These calculated values have been blurred a little, so none is exact.

Approximate r2SCAN | the Mn-on-Al or Mn-on-In substitutional defect at the interface of In₀.₅Al₀.₅As on (001) InP (at a coverage of 1.43 × 10¹⁴ atoms cm⁻²) | partition energy (inside In0.5Al0.5As less inside InP) | about -0.04 eV
In approximate r²SCAN+rVV10 with HSE06 band edges, the hole barrier from the lower sheet into the upper associated with PtTeS/Mo₀.₇₅W₀.₂₅S₂ bilayer (remark: this method failed a lab check: barrier for holes) is about -0.29 eV.
Note on a Σ27(115) CSL boundary in rhodium with an interstitial P atom in void 1: segregation energy per defect with approximate r2SCAN is about -1.52 eV.
For Cu3Au(111) on Ta2O5(111) (B-type pentoxide structure) (remark: this method failed a lab check: a work of adhesion's change between two substrates), approximate r²SCAN+rVV10 gives the work of separation as about 0.72 J/m².
System: substitutional Sb on Si site 4 (2 Ti and 2 Si neighbors) in layer 1 of the a-Ti₀.₅₀Si₀.₅₀/Si interface (sample 8); functional: approximate HSE06 + spin-orbit coupling; shift of the electron barrier: about -0.11 eV.
